compound & space group & system & theory & defect formation enthalpy ΔH$_{f}$ [eV] \\
\hline
Rb$_{3}$Y$_{2}$ScSe$_{3}$S$_{3}$ & C2/m & neutral selenium monovacancy (V$_\text{Se}$), Se-rich & ML-r2SCAN+rVV10 & 4.9 \\